Learned estimates of DFT results for real and hypothetical materials (not simulated directly)

With ML-r2SCAN+rVV10, we obtain for Bi$_2$Au$_3$S$_3$ in C2/m a density of states at the Fermi level of 0.206 per eV per atom.